README: all listed values are machine-learned estimates of what the stated method would give and should not be cited as calculations or measurements. Some random noise has been added.

The predicted incremental binding energy (separate cluster and interstitial minus the combined complex, all neutral) for a single Na interstitial added to the InV cluster in germanium, using ML-HSE06, is 1.41 eV.
For substitutional H on the Si site and Pt at a site normally held by Ge on neighbouring sites in SiGe, the ML-HSE06 binding energy (neutral pair relative to its separate neutral parts, positive if bound) is 1.7 eV.
Evaluating the bulk-to-interface segregation energy for one B atom in place of a host Ge atom at the interface of Ge(111) with an overlayer of Ni3Si (Cu3Au type) (remark: an idealized interface) with ML-r2SCAN gives -0.3 eV.
At the ML-HSE06 level, the pair stabilization energy (energy saved by combining two neutral defects into a neutral complex) for one N atom in place of a host F atom as a nearest neighbour of the N interstitial in CaF2 (Fm-3m) is 7.5 eV.
For a system consisting of a single Mn interstitial attached to a cluster of four Te substituted next to a vacancy in silicon (remark: all defects neutral), the ML-HSE06 interstitial-to-cluster binding energy is 0.73 eV.
For the work of separation (relaxed, with the impurity staying on whichever surface gives the lower energy) for the interface between Rh(111) and Ga2O3(100) (β-gallia structure) containing N at an areal density of 8.5 nm^-2 (remark: not checked against measurements), the ML-r2SCAN value is 0.21 J/m².
Here the separation energy per unit area (after relaxation, impurity kept on the side that minimizes the energy) for an interface holding 1.3e15 atoms/cm² of O between Cd(0001) and baddeleyite-type ZrO2(111) (remark: this method failed a lab check: a work of adhesion's change between two substrates) is given by ML-r2SCAN+rVV10 as 0.4 J/m2.
ML-r2SCAN+rVV10 | a film of CoAl(110) on baddeleyite-type ZrO2(-111) with B at an areal density of 6.0 nm^-2 at the interface (remark: this method failed a lab check: a work of adhesion's change between two substrates) | work of separation (relaxed, with the impurity staying on whichever surface gives the lower energy) | about 1.7 J/m²
With exchange and correlation described by ML-HSE06, the neutral complex binding energy for Si (Fd-3m) containing one Fe atom in an interstitial position and interstitial Pd as nearest neighbours is about 0.9 eV.
We report the ML-r2SCAN+rVV10 relaxed interfacial work of separation for Pb(001) deposited over Cl at 7.0 atoms per nm² on RhSi(110) (FeSi structure) (remark: this method has passed no lab check, and failed one on pairs that react) as about 0.46 J/m².
Evaluating the film-substrate work of separation (including relaxation, with the impurity remaining on the surface where it is more stable) for Ir(001) on rhenium trioxide-type ReO3(110) with 0.88 ML of F between them (remark: not checked against measurements) with ML-r2SCAN gives 0.5 J/m2.
For H substituting for Sb paired with a single Mn atom replacing Ga at nearest-neighbour distance in GaSb (F-43m) (remark: all defects neutral), ML-HSE06 gives the pair binding energy as 0.74 eV.
